Approximate values from a learned model for real and hypothetical materials (not calculations).

GaN(11-20) (P63mc) on a SrMnO3(100) (Pm-3m) substrate was studied in ML-r²SCAN+rVV10 with HSE06 band edges, where its valence offset (film less substrate) equals 0.53 eV. P42/nmc HfO2(001) on P212121 ZnO2H2(001) was studied in ML-r²SCAN+rVV10 with HSE06 band edges, where its valence offset (film less substrate) equals -0.06 eV. Within ML-r²SCAN+rVV10 with HSE06 band edges, HgCdO2(11-1) (C2/m) on an InSe(0001) (P63/mmc) substrate is found to have a valence offset (film less substrate) of -0.17 eV. Si3Ge(112) (P-4m2) [diamond structure (110)] on a ZnSe2(100) (Pa-3) substrate was studied in ML-r²SCAN+rVV10 with HSE06 band edges, where its valence offset (film less substrate) equals 0.16 eV. LiF(100) (Fm-3m) on an Au2O3(010) (Fdd2) substrate was studied in ML-r²SCAN+rVV10 with HSE06 band edges, where its valence offset (film less substrate) equals -2.72 eV. Within ML-r²SCAN+rVV10 with HSE06 band edges, P-3m1 La2O2S(0001) on Cmc21 SrBi2Ta2O9(100) is found to have a valence offset (film less substrate) of 0.95 eV. Fd-3m Y2Ti2O7(100) on I4/mmm Ca4P2O(001) was studied in ML-r²SCAN+rVV10 with HSE06 band edges, where its valence offset (film less substrate) equals -3.20 eV. Sr3P4(110) (Fdd2) on a NaLuS2(10-14) (R-3m) substrate was studied in ML-r²SCAN+rVV10 with HSE06 band edges, where its valence offset (film less substrate) equals 1.46 eV. MgO(100) (Fm-3m) on a CuInS2(110) (I-42d) substrate was studied in ML-r²SCAN+rVV10 with HSE06 band edges, where its valence offset (film less substrate) equals -1.59 eV. Sr2Ge(001) (Pnma) on a Si(110) (Fd-3m) substrate was studied in ML-r²SCAN+rVV10 with HSE06 band edges, where its valence offset (film less substrate) equals 0.23 eV. Within ML-r²SCAN+rVV10 with HSE06 band edges, TiO2(110) (P42/mnm) on a CuH(110) (F-43m) substrate is found to have a valence offset (film less substrate) of -2.44 eV. Within ML-r²SCAN+rVV10 with HSE06 band edges, AlInAs2(100) (P-4m2) [zincblende (110)] on a SiB3(010) (Imma) substrate is found to have a valence offset (film less substrate) of 0.53 eV.